Estimates for ideal, clean interfaces

1. Rb$_2$S (110) (Fm$\bar{3}$m)/ZnS (110) (F$\bar{4}$3m): ML-r2SCAN+rVV10 work of interfacial separation 0.68 J/m2
2. YB$_{12}$ (100) (Fm$\bar{3}$m)/LiGa (111) (Fd$\bar{3}$m): ML-r2SCAN+rVV10 work of interfacial separation 1.96 J/m2